Learned estimates of DFT results for known or invented materials (not calculations)

Calculations on a CaS(2 1 0) slab [Fm-3m] (from the bulk band edges) with ML-r²SCAN+rVV10 yield a valence band maximum below the vacuum level of 5.13 eV.